| Crystal | Method | Remark | Result |
|---|---|---|---|
| interface of ZnMgSe (Zn content 43.75%) with Al₀.₁₂₅Ga₀.₈₇₅As₀.₆₂₅Sb₀.₃₇₅ on a (001) InP substrate | ML-HSE06 with spin–orbit coupling | this method failed a lab check | band offset CBM(Al₀.₁₂₅Ga₀.₈₇₅As₀.₆₂₅Sb₀.₃₇₅) − CBM(Zn₀.₄₃₇₅Mg₀.₅₆₂₅Se) -0.27 eV |
| In0.5625Al0.4375P/In0.1875Al0.8125As0.625P0.375 on GaAs(001) | ML-HSE06 with spin–orbit coupling | this method failed a lab check | band offset CBM(In₀.₁₈₇₅Al₀.₈₁₂₅As₀.₆₂₅P₀.₃₇₅) − CBM(In₀.₅₆₂₅Al₀.₄₃₇₅P) -0.08 eV |
| interface of Al₀.₈₁₂₅Ga₀.₁₈₇₅As₀.₄₃₇₅Sb₀.₅₆₂₅ with InAlSb (In content 25%) on a (110) GaSb substrate | ML-HSE06 with spin–orbit coupling | this method failed a lab check | band offset CBM(In₀.₂₅Al₀.₇₅Sb) − CBM(Al₀.₈₁₂₅Ga₀.₁₈₇₅As₀.₄₃₇₅Sb₀.₅₆₂₅) 0.19 eV |
| interface of In₀.₁₈₇₅Ga₀.₈₁₂₅As₀.₃₁₂₅Sb₀.₆₈₇₅ with Al₀.₃₁₂₅Ga₀.₆₈₇₅As₀.₅₆₂₅Sb₀.₄₃₇₅ on a (001) InP substrate | ML-HSE06 with spin–orbit coupling | this method failed a lab check | band offset CBM(Al₀.₃₁₂₅Ga₀.₆₈₇₅As₀.₅₆₂₅Sb₀.₄₃₇₅) − CBM(In₀.₁₈₇₅Ga₀.₈₁₂₅As₀.₃₁₂₅Sb₀.₆₈₇₅) 0.21 eV |